Machine-learning estimates for possibly hypothetical materials (not simulated directly):

Formula; Space group; Functional; Shear modulus [GPa]
Nb2Ag2GeSO11; Fddd; ML-r²SCAN+rVV10; 45.6